Compound & Symmetry & Method & m$_{h}$* [mₑ] \\
\hline
K3BeCoNiF10 & Pca21 & ML-r²SCAN+U & 25.7 \\
monoclinic Sn$_{2}$GaMnNaO$_{8}$ & Pm & ML-r²SCAN & 4.2 \\
triclinic Fe$_{4}$TiSc$_{2}$HfO$_{12}$ & P1 & ML-r²SCAN+U & 22.4 \\
Np2OCl8 & Immm & ML-r²SCAN & 9.4 \\
rhombohedral AuRb$_{5}$O$_{2}$Se & R32 & ML-r²SCAN+rVV10 & 6.8 \\
monoclinic InCd$_{2}$AlNa$_{2}$F$_{12}$ & P2$_{1}$/c & ML-r²SCAN+rVV10 & 12.7 \\
monoclinic ZrSc$_{2}$CaO$_{6}$ & P2 & ML-r²SCAN & 4.4 \\
monoclinic CrNi$_{16}$Si$_{7}$O$_{32}$ & Cm & ML-r²SCAN+U & 9.7 \\